Machine-learning estimates, not calculations

a hexagonal Ru(10-10)/trigonal HfS2(0001) junction was studied in ML-predicted r2SCAN+rVV10 (remark: this method failed a lab check: work of separation), where its interface separation energy equals 1.6 J m-2.
a cubic K(111)/tetragonal NbGa3(101) junction was studied in ML-predicted r2SCAN+rVV10, where its interface separation energy equals 1.12 J m-2.